Surrogate-model predictions

[ML-predicted DFT-HSE06] low quartz (O2Si), substitutional Ge on the Si site neighboring substitutional Zn on the Si site (remark: shallow levels aren't counted): (0/-1) level's depth below the conduction band minimum = 5.92 eV
[surrogate DFT-HSE06] α-SnO (P4/nmm), P on Sn's site next to a vacancy of Sn (remark: shallow levels aren't counted): (0/-1) level's depth below the conduction band minimum = 0.57 eV
[ML-DFT-HSE06] alpha-BeO, substitutional Hf on the Be site neighboring a Be monovacancy (remark: shallow levels aren't counted): (0/-1) level's depth below the conduction band minimum = 1.78 eV
[estimated DFT-HSE06] HfZrO4 (hafnium zirconium oxide) (Pc), K in an interstitial position neighboring the O self-interstitial, chemically ordered alloy (remark: shallow levels aren't counted): (-1/-3) level's depth below the conduction band minimum = 0.1 eV
[ML-DFT-HSE06] GaN (gallium nitride), substitutional Si on the Ga site neighboring a N monovacancy (remark: shallow levels aren't counted): (+1/0) level's depth below the conduction band minimum = 0.57 eV
[ML-estimated DFT-HSE06] Ge, Pd on a lattice site neighboring Pt on a lattice site (remark: shallow levels aren't counted): (0/-1) level's depth below the conduction band minimum = 0.38 eV
[ML-estimated DFT-HSE06] β-N4Si3 (P63/m), substitutional O on the N site neighboring substitutional S on the N site (remark: shallow levels aren't counted): (0/-2) level's depth below the conduction band minimum = 1.25 eV
[ML-DFT-HSE06] 3C-CSi (F-43m), substitutional P on the Si site neighboring a C monovacancy (remark: shallow levels aren't counted): (+2/+1) level's depth below the conduction band minimum = 1.19 eV
[surrogate DFT-HSE06] monoclinic Ga2O3, substitutional Ge on the Ga site neighboring substitutional Te on the O site (remark: shallow levels aren't counted): (+5/+3) level's depth below the conduction band minimum = 3.61 eV
[ML-DFT-HSE06] 2H-MoS2 (P63/mmc), N on S's site next to Na on Mo's site (remark: shallow levels aren't counted): (-2/-3) level's depth below the conduction band minimum = 0.36 eV
[ML-estimated DFT-HSE06] rhombohedral LaAlO3 (R-3c), P on Al's site next to W on Al's site (remark: shallow levels aren't counted): (-1/-2) level's depth below the conduction band minimum = 0.06 eV
[ML-DFT-HSE06] ZnSe (zinc selenide), substitutional Li on the Zn site neighboring Mn in an interstitial position (remark: shallow levels aren't counted): (+1/0) level's depth below the conduction band minimum = 1.3 eV
[ML-estimated DFT-HSE06] cubic O3Y2, substitutional S on the O site neighboring H in an interstitial position (remark: shallow levels aren't counted): (+1/-1) level's depth below the conduction band minimum = 2.08 eV
[estimated DFT-HSE06] wurtzite ZnO (P63mc), Li on Zn's site next to interstitial Ni (remark: shallow levels aren't counted): (+1/0) level's depth below the conduction band minimum = 0.88 eV
[ML-predicted DFT-HSE06] InGaZnO4 (indium gallium zinc oxide) (P2/m), Zn antisite on the Ga site neighboring Cr in an interstitial position, chemically ordered alloy (remark: shallow levels aren't counted): (+2/+1) level's depth below the conduction band minimum = 1.22 eV
[ML-estimated DFT-HSE06] rutile SnO2 (P42/mnm), Mo on Sn's site next to interstitial vanadium (V, which isn't a vacancy) (remark: shallow levels aren't counted): (+5/+3) level's depth below the conduction band minimum = 1.69 eV